compound, functional, result
CdTe(111)B (F-43m) on top of SrTiO3(100) (Pm-3m), ML-r2SCAN+rVV10 with HSE06 band edges, VBO (CdTe − SrTiO3) 2.13 eV
"Ba4As2O(001) (I4/mmm) on top of Lu2Ti2O7(110) (Fd-3m), lattice match 2", ML-r2SCAN+rVV10 with HSE06 band edges, VBO (Ba4As2O − Lu2Ti2O7) 3.44 eV
P3121 GeO2(10-11) on R3m InGaZnO4(11-20), ML-r2SCAN+rVV10 with HSE06 band edges, VBO (GeO2 − InGaZnO4) -1.41 eV
HfZrO4(001) (P-1) [baddeleyite (001)] on top of CuInO2(01-12) (R-3m), ML-r2SCAN+rVV10 with HSE06 band edges, VBO (HfZrO4 − CuInO2) -2.06 eV